monoclinic K2MnF5·H2O [P21/m] | ML-r2SCAN+U (remark: without LO-TO splitting) | highest-frequency Γ mode without LO–TO splitting: 3686 cm^-1
LiBC [F-43m] | ML-r2SCAN (remark: without LO-TO splitting) | highest-frequency Γ mode without LO–TO splitting: 993 cm^-1